{"compound": "rhombohedral Rb12Li2Te2O13", "space_group": "R-3", "system": "(0001) facet", "method": "ML-r²SCAN", "specific surface energy [J m-2]": 0.27}
{"compound": "tetragonal ZrMn2", "space_group": "I4/mmm", "method": "ML-r2SCAN, quasi-harmonic to first order", "average linear CTE at 300 K (r2SCAN) [×10⁻⁶ K⁻¹]": 11.8}
{"compound": "monoclinic ScTaZnGa6", "space_group": "P2/m", "method": "ML-r²SCAN", "formation energy [eV per atom]": -0.28}
{"compound": "LaAlO3–NaSbO3 heterointerface on CaHfO3(001)", "method": "an ML model of a dielectric-dependent hybrid+SOC", "remark": "this method failed a lab check", "conduction-band edge of NaSbO3 above that of LaAlO3 [eV]": -3.00}